Rough figures, taken from calculations and perturbed at random

We ran approximate HSE06 on the O interstitial as a nearest neighbour of Si substituting for Hf in HfO2 (Pca21) and found that its binding energy for Si_Hf(0) + O_i(-2) → Si_Hf–O_i(-2) is 1.43 eV. When the zirconium vacancy beside niobium substituting for zirconium in monoclinic ZrO2 is calculated with approximate HSE06 (remark: v_Zr can rearrange into a lower defect), the binding energy (attraction positive) for Nb_Zr(+1) + v_Zr(-4) → Nb_Zr–v_Zr(-3) is 1.09 eV.